# Values estimated by a neural network for real and hypothetical materials (not calculations)

According to ML-r2SCAN+rVV10, the (110) surface plane of Hf₇WO₁₆ (Fm-3m) has an ionization potential of 4.3 eV. At the ML-r2SCAN level, the (100) surface of Cs3MoSe3 (C2/m) shows an ionization potential of 2.2 eV. According to ML-r2SCAN, the (100) surface plane of ScOF₃ (P2₁/c) has an ionization potential of 8.8 eV. According to ML-r2SCAN, the (10-1) surface plane of CeCaV₂O₈ (C2/m) has an ionization potential of 7.7 eV. At the ML-r2SCAN+rVV10 level, the (010) surface plane of MgSO₄·2H₂O (C2/c) shows an ionization potential of 7.5 eV. According to ML-r2SCAN, the (100) surface of Al(N3)3 (Pm-3m) has an ionization potential of 7.1 eV. According to ML-r2SCAN, the (20-1) surface plane of CsLiGa₂S₂F₄ (C2/c) has an ionization potential of 5.6 eV. According to ML-r2SCAN+rVV10, the (100) surface plane of Cs₃Rb₉C₄Cl₄O₁₂ (Pnma) has an ionization potential of 4.1 eV. At the ML-r2SCAN level, the (0001) surface plane of LuSc₃O₆ (R-3m) shows an ionization potential of 6.9 eV. At the ML-r2SCAN+U level, the (011) surface plane of CuNiCoFeO₄ (P2₁/c) shows an ionization potential of 4.8 eV. According to ML-r2SCAN, the (102) surface plane of ZnCoSe₂ (I-42d) has an ionization potential of 5.6 eV. At the ML-r2SCAN level, the (100) surface plane of In₃AsO₇ (P2₁/m) shows an ionization potential of 6.7 eV. According to ML-r2SCAN, the (110) surface of NiSiN2 (Pna21) has an ionization potential of 5.1 eV. According to ML-r2SCAN+rVV10, the (211) surface plane of ordered Zr₀.₅Ti₀.₅O₂ (P2/c) has an ionization potential of 7.4 eV. At the ML-r2SCAN level, the (101) surface of SrAl2GeO6 (Cmcm) shows an ionization potential of 6.6 eV. According to ML-r2SCAN+rVV10, the (0001) surface plane of HfZr₃As₄O₁₄ (R-3c) has an ionization potential of 6.3 eV.